AgHf4GaSc2 (#187) by ML-r²SCAN → formation energy per atom -0.14 eV/atom
W4OsB4 (#12) by ML-r²SCAN → formation energy per atom -0.27 eV/atom
Sr2La4Mg3Zn3 (P-3m1) by ML-r²SCAN → formation energy per atom -0.15 eV/atom
Ba5Al6 (#187) by ML-r²SCAN → formation energy per atom -0.24 eV/atom
K6ScZr4Se10 (#2) by ML-r2SCAN+rVV10 → formation energy per atom -1.58 eV/atom
LiBaAl2N3 (#12) by ML-HSE06 → formation energy per atom -1.00 eV/atom
Ta2Ti5Ag3Sn6Rh7 (Cmm2) by ML-r²SCAN → formation energy per atom -0.55 eV/atom
V3CrCo8Ni6O2 (P2/m) by ML-PBEsol → formation energy per atom -0.38 eV/atom
SrAgCl3 (C2/m) by ML-r2SCAN+rVV10 → formation energy per atom -1.95 eV/atom
Al3V4In2Mo2Ru (#156) by ML-r²SCAN → formation energy per atom -0.19 eV/atom
SrCu2SbAs (#6) by ML-r²SCAN → formation energy per atom -0.54 eV/atom
Ba3P2F4 (#21) by ML-r2SCANh → formation energy per atom -3.09 eV/atom
RbCuScSe3 (#63) by ML-r2SCAN+rVV10 → formation energy per atom -1.29 eV/atom
LaZnB5O10 (lanthanum zinc pentaborate) (#15) by ML-r²SCAN → formation energy per atom -2.73 eV/atom
AuIn5 (#96) by ML-r²SCAN → formation energy per atom -0.06 eV/atom
Ta5WPd4 (#123) by ML-r²SCAN → formation energy per atom -0.23 eV/atom
Mg2CdAlPO3 (#129) by ML-r²SCAN → formation energy per atom -2.16 eV/atom
PrZnPO (#166) by ML-r²SCAN → formation energy per atom -2.03 eV/atom
Cs3K4Mn6Tl3W3Br34 (#1) by ML-r2SCAN+U+rVV10 → formation energy per atom -1.22 eV/atom
TiMnRuIr (#216) by ML-r²SCAN → formation energy per atom -0.64 eV/atom
Na6Li4Ba5Mg5H30 (R3m) by ML-r²SCAN → formation energy per atom -0.43 eV/atom
MgMn2Pd3 (C2) by ML-r²SCAN → formation energy per atom -0.54 eV/atom
V15Cr11SiS18O27 (#8) by ML-r²SCAN → formation energy per atom -1.97 eV/atom
Y3ScP4 (#166) by ML-r²SCAN → formation energy per atom -1.82 eV/atom